{"compound": "RbPbCoBr5", "space_group": "P-43m", "method": "ML-HSE", "predicted bandgap energy [eV]": 3.62}